Crystal	Space group	Method	Bulk modulus [GPa]
Mg2SnSe4	Pnma	ML-r²SCAN+rVV10	47.3